Machine-learning estimates, not calculations

Al2O3 (C2/m, no. 12), arsenic hopping between interstitial positions, θ-phase, charge state +1
functional: estimated DFT-r2SCAN
migration barrier: 0.4 eV